Machine-learning estimates, not calculations

bixbyite In2O3 (space group Ia-3, #206), complex formed by substitutional Ga on the In site and substitutional Si on the O site (Ga_In–Si_O) / surrogate hybrid DFT (HSE06) / binding energy (positive if they attract) (Fermi level at mid-gap): 1.42 eV
MgO, complex formed by substitutional Ga on the O site and substitutional N on the O site (Ga_O–N_O) / ML-predicted hybrid DFT (HSE06) / binding energy (positive if they attract) (between neutral defects): 2.27 eV
α-quartz SiO2 (space group P3221), P on O's site next to a vacancy of Si / ML-hybrid DFT (HSE06) / binding energy (positive if they attract) (Fermi level at mid-gap): 7.64 eV
2H-WS2 (space group P63/mmc), Y on W's site next to interstitial N / surrogate hybrid DFT (HSE06) / binding energy (positive if they attract) (between neutral defects): 1.57 eV
cubic CaF2, complex formed by substitutional Zr on the Ca site and a F self-interstitial (Zr_Ca–F_i) / ML-predicted hybrid DFT (HSE06) / binding energy (positive if they attract) (between neutral defects): 6.58 eV
anatase TiO2, complex formed by substitutional Nb on the Ti site and substitutional Sn on the Ti site (Nb_Ti–Sn_Ti) / ML-hybrid DFT (HSE06) / binding energy (positive if they attract) (Fermi level at the conduction band's bottom): -0.02 eV
tetragonal SrTiO3, complex formed by substitutional Ga on the O site and substitutional Sn on the Sr site (Ga_O–Sn_Sr) / ML-estimated hybrid DFT (HSE06) / binding energy (positive if they attract) (Ga_O(-1) + Sn_Sr(+1) → Ga_O–Sn_Sr(0)): 0.97 eV
GaAs, complex formed by substitutional In on the Ga site and substitutional Ta on the Ga site (In_Ga–Ta_Ga) / ML-hybrid DFT (HSE06) / binding energy (positive if they attract) (In_Ga(0) + Ta_Ga(+2) → In_Ga–Ta_Ga(+2)): 0 eV
zinc-blende GaP (space group F-43m), S on P's site next to interstitial Li / estimated hybrid DFT (HSE06) / binding energy (positive if they attract) (S_P(+1) + Li_i(+1) + 2 e⁻ → S_P–Li_i(0)): -0.09 eV
HfZrO4 (space group Pc, #7), complex formed by substitutional Mg on the Zr site and a vacancy on the Hf sublattice (Mg_Zr–V_Hf), ordered alloy phase / ML-estimated hybrid DFT (HSE06) / binding energy (positive if they attract) (Mg_Zr(0) + v_Hf(0) → Mg_Zr–v_Hf(0)): 1.5 eV
monoclinic HfO2 (space group P21/c, #14), complex formed by substitutional Re on the Hf site and an interstitial Mn atom (Re_Hf–Mn_i) / estimated hybrid DFT (HSE06) / binding energy (positive if they attract) (Re_Hf(0) + Mn_i(0) → Re_Hf–Mn_i(0)): 0.78 eV
InGaZnO4 (space group P2/m, #10), complex formed by substitutional Se on the O site and substitutional Y on the Zn site (Se_O–Y_Zn), ordered alloy phase / estimated hybrid DFT (HSE06) / binding energy (positive if they attract) (Fermi level at the valence band's top): -0.98 eV